Surrogate-model predictions

When N_i(+1) in Al2O3 (R-3c) (corundum) is calculated with ML-r2SCAN, the hopping barrier for long-range diffusion is 2.52 eV.
We ran ML-r2SCAN on N_int in the +1 charge state in rhombohedral LaAlO3 and found that its migration barrier is 1.9 eV.
We ran ML-predicted HSE06 on one B atom in place of a host W atom as a nearest neighbour of the Si_S substitutional defect in 2H-WS2 (P63/mmc) and found that its binding energy (positive if they attract) (B_W(-2) + Si_S(0) → B_W–Si_S(-2)) is 0.81 eV.
We ran ML-estimated r2SCAN on the interstitial O atom in the -2 charge state in zinc-blende GaAs and found that its rate-limiting migration barrier is 1.79 eV.
When La replacing a Zr atom beside an I atom occupying an O site in m-ZrO2 is calculated with ML-predicted HSE06, the neutral complex dissociation energy is 4.79 eV.
We ran surrogate HSE06 on Cd on Zr's site next to Mg on Hf's site in HfZrO4 (Pc) (an ordered alloy) and found that its energy released by the reaction Cd_Zr(-2) + Mg_Hf(-2) → Cd_Zr–Mg_Hf(-4) is -0.47 eV.
When interstitial K atoms [+1] in bulk hexagonal BN is calculated with estimated r2SCAN, the diffusion barrier is 0.29 eV.
We ran ML-estimated HSE06 on O substituting for Se adjacent to the K_W substitutional defect in bulk 2H-WSe2 and found that its binding energy (positive if they attract) (K_W(-1) + O_Se(0) → K_W–O_Se(-1)) is 1.41 eV.
We ran ML-estimated HSE06 on Te at a site normally held by C next to one Mg atom in place of a host Si atom in 4H-SiC (P63mc) and found that its binding energy associated with Mg_Si(-1) + Te_C(+2) → Mg_Si–Te_C(+1) is 2 eV.
When Sr on Si's site next to interstitial H in beta-Si3N4 (P63/m) is calculated with estimated HSE06 (remark: shallow levels aren't counted), the location of ε(-1/-3) above the valence band edge is 4.94 eV.
When substitutional I on the O sublattice diffusing with a O vacancy in charge state +1 in monoclinic HfO2 is calculated with estimated HSE06, the activation energy for migration is 3.32 eV.
We ran ML-predicted HSE06 on Pt on the Si sublattice paired with a single B atom replacing Ge at nearest-neighbour distance in SiGe, ordered as zinc blende (the real alloy is random) (remark: shallow levels aren't counted) and found that its 0/-1 charge-state transition energy above the VBM is 0.41 eV.
We ran estimated HSE06 on the Sn_Ga substitutional defect as a nearest neighbour of Mo at a site normally held by Ga in beta-Ga2O3 (C2/m) and found that its energy lowering upon pairing, Mo_Ga(+2) + Sn_Ga(+1) → Mo_Ga–Sn_Ga(+3) is -0.72 eV.
When Fe on In's site next to S on O's site in c-In2O3 is calculated with estimated HSE06, the binding energy of the pair in charge state +5 is 1.69 eV.
When the W_Al-Fe_i pair in wurtzite AlN is calculated with ML-HSE06, the binding energy (Fermi level at the valence band's top) is -2.89 eV.
We ran ML-estimated HSE06 on a nearest-neighbor pair of a F_N substitution and carbon substituting for gallium in wurtzite GaN and found that its pair binding energy (C_Ga(+1) + F_N(0) → C_Ga–F_N(+1)) is 2.09 eV.